About these data: all values are estimated by a machine-learned model of the named method and are neither calculated nor measured. Some random noise has been added.

The surrogate r2SCAN+rVV10 data give the work of separation after relaxation for TiAl (101) on NiSi₂ (111) (fluorite structure) with B at a dose of 9.0e14 cm^-2 where the two meet (remark: this method has passed no lab check, and failed one on pairs that react) as about 2.7 J/m^2.
In the case of Y_Ge-O_Ge in diamond-cubic germanium (Fd3̄m), the association energy for neutral pair from neutral constituents (positive means attraction) from surrogate HSE06 is 3.37 eV.
Our surrogate HSE06 estimate of the association energy for neutral pair from neutral constituents (isolated defects minus complex) for an Au–Ag defect pair ($\mathrm{Au_{Si}}$–$\mathrm{Ag_{Si}}$) in Si is about 0.9 eV.
At the surrogate r2SCAN level, the interfacial dopant segregation energy for one Zn atom in place of a host Ge atom at the boundary between Ge (111) and a film of Zr₂Si (remark: an idealized interface) is -1.4 eV.
Evaluating the E$_b$ for neutral defects (positive means attraction) for a scandium interstitial adjacent to a carbon interstitial (Sc$_{i}$–C$_{i}$) in zinc-blende Si$_{0.5}$Ge$_{0.5}$ (ordered alloy phase) with surrogate HSE06 gives about 2.04 eV.
Question: For an interstitial Au atom at the V₃Ir/Si (001) interface (remark: an idealized interface), what is the segregation energy (best interface site versus semiconductor bulk, negative values favour pile-up) in surrogate r2SCAN? Answer: -2.7 eV.
With exchange and correlation described by surrogate r2SCAN, the best-site segregation energy (interface minus semiconductor interior) for the Sr₅Ge₃ (relaxed from COD 8101451)/Si (110) interface with one Te atom in place of a host Si atom (remark: an idealized interface) is -2.6 eV.
Result for the Pt₃Sn (111)/AlF₃ (011̄2) (rhombohedral trifluoride structure) junction incorporating 6.9 atoms/nm² of H (remark: not checked against measurements), surrogate r2SCAN level, work of separation: 0.1 J/m^2.
The surrogate r2SCAN+rVV10 result for the work of separation (relaxed separated slabs minus the joined interface, per unit area, with the impurity on its preferred side) of the Bi (0001)/Ti-terminated TiB₂ (0001) (aluminium diboride structure) stack with 1.2e15 atoms/cm² of C between the layers (remark: this method has passed no lab check, and failed one on pairs that react) is 0.56 J/m^2.
For the As_C–La_Si center in 3C-SiC, the binding energy (positive if they attract) (between neutral defects) expected from surrogate HSE06 is 1.3 eV.
This section concerns an oxygen interstitial neighboring a chlorine interstitial defect (O$_\text{i}$–Cl$_\text{i}$) in MgO, whose binding energy (positive if they attract) (between neutral defects) in surrogate HSE06 is 0.9 eV.
The value we adopt for the surrogate HSE06 binding energy (neutral defects, energy cost of separating the pair) of the Na-Si pair (Na_i–Si_Mo) in 2H-moly disulfide (No. 194) is 1.22 eV.
The short answer is that the surrogate HSE06 defect binding energy (pair and separate parts all uncharged, positive means bound) for the 1NN complex of an extra Na atom on the monolayer with Ru at a site normally held by W in WSe₂ monolayer is 1.57 eV.
